Formula & Space group & Method & Imaginary permittivity ε″ at 633 nm \\
\hline
NiCo₃S₄ & No. 166 & ML-r2SCAN+rVV10 & 20.3 \\
TaNi₂Pd & No. 123 & ML-DFT-r2SCAN & 35.1 \\
La₂MgPt₄P₃ & No. 115 & ML-DFT-r2SCAN & 12.9 \\
InYIr₄Bi₂ & No. 166 & ML-r2SCAN+rVV10 & 19.3 \\